Predictions of a model fitted to DFT

Task: estimate the ML-r2SCAN+rVV10 with HSE06 band edges result for S on Li's site in LiCuAl2S4 (Cmc21) (remark: further charges may be stable).
Answer: (0/-) level's depth below the conduction band minimum 2.40 eV